Machine-learning estimates, not calculations

At the ML-predicted r²SCAN+rVV10 level, Pm-3m AuZn(110) on P63/mmc InSe(0001) (remark: this method failed a lab check: work of separation) shows a work of separation of 0.4 J/m².

At the ML-predicted r²SCAN+rVV10 level, hexagonal hafnium diboride (10-11) grown on cubic magnesium silicide (111) (remark: this method failed a lab check: work of separation) shows a work of separation of 1.6 J/m².

According to ML-predicted r²SCAN+rVV10, hexagonal carbon(0001) grown on tetragonal dimolybdenum nitride (101) has a work of separation of 1.4 J/m².

At the ML-predicted r²SCAN+rVV10 level, hexagonal potassium antimonide (0001) grown on tetragonal magnesium hydride (101) shows a work of separation of 0.3 J/m².

According to ML-predicted r²SCAN+rVV10, P4/mmm TiAl(101) on R-3 ZnSnF6(01-12) (remark: this method failed a lab check: work of separation) has a work of separation of 2.8 J/m².

At the ML-predicted r²SCAN+rVV10 level, Pm-3m YbIn(111) on P21/c La2Si2O7(001) (remark: this method failed a lab check: work of separation) shows a work of separation of 1.8 J/m².

According to ML-predicted r²SCAN+rVV10, cubic ScPd3(100) grown on cubic tetrairon nitride (111) has a work of separation of 3.6 J/m².

According to ML-predicted r²SCAN+rVV10, cubic MgPd(100) grown on tetragonal AlInP2(112) [zincblende (110)] (remark: this method failed a lab check: work of separation) has a work of separation of 2.3 J/m².